These notes report only estimates from a machine-learned model of what the named methods would give, not calculations or measurements. Some random noise has been added.

Within ML-predicted r2SCAN+rVV10, the relaxed work of separation for Cr (110)/rock salt-type VC (110) with 11.0 atoms/nm² of S between film and substrate (remark: this method has passed no lab check, and failed one on pairs that react) comes to 1.2 J m-2.
The ML-predicted r²SCAN value of the relaxed work of separation (impurity left on the energetically preferred surface) for Sb (0001)/C40-type TaSi₂ (101̄1) with 0.60 ML of H between film and substrate (remark: not checked against measurements) is 0.8 J m-2.
Within ML-predicted r2SCAN+rVV10, the relaxed film-substrate work of separation for a film of Pd (111) on wurtzite-type ZnO (101̄0) with B at 1/4 monolayer coverage at the interface (remark: this method failed a lab check: a work of adhesion's change between two substrates) comes to 2.52 J m-2.
At the ML-predicted r²SCAN level, the relaxed separation work (lower of the values for leaving the impurity on the film or on the substrate) for the Pd (111)-on-Al-terminated γ-LiAlO2-type LiAlO₂ (101) interface carrying S at a coverage of 0.15 ML (remark: not checked against measurements) is 0.82 J m-2.
For Sn (100) on Ga₂O₃ (100) (β-gallia type) with O at a dose of 7.3e14 cm^-2 between them (remark: not checked against measurements), the ML-predicted r²SCAN interfacial work of separation is about 0.2 J m-2.
Here the impurity-modified work of separation for La (111) bonded to rock salt-type TaC (110) with an amount of H equivalent to 1.29 ML in between (remark: this method has passed no lab check, and failed one on pairs that react) is given by ML-predicted r2SCAN+rVV10 as 3.90 J m-2.
Applied to TaN-terminated TaN (101̄1) (tungsten carbide type) coated with W (110), with Mg at a coverage of 0.92 ML at the boundary (remark: not checked against measurements), ML-predicted r²SCAN gives the relaxed film-substrate work of separation as 2.47 J m-2.
The ML-predicted r²SCAN functional places the relaxed separation work (lower of the values for leaving the impurity on the film or on the substrate) for the In (101)/rutile-type MgF₂ (110) interface with 5.1e14 S atoms per square centimetre (remark: not checked against measurements) at 0.3 J m-2.
Note that the ML-predicted r²SCAN work of adhesion (energy per area to part the interface into relaxed surfaces, leaving the impurity where the energy is lower) for a layer of Bi (0001) on a substrate of anti-anatase-type Mo₂N (100) with 8.9 atoms/nm² of S sandwiched between them (remark: not checked against measurements) is 0.1 J m-2.
In this work, the separation energy per unit area (after relaxation, impurity kept on the side that minimizes the energy) for the Pt (111)/delafossite-type PtCoO₂ (011̄2) interface after the addition of Mg at an areal density of 10.6 nm^-2 (remark: not checked against measurements) at the ML-predicted r²SCAN level is about 2.82 J m-2.
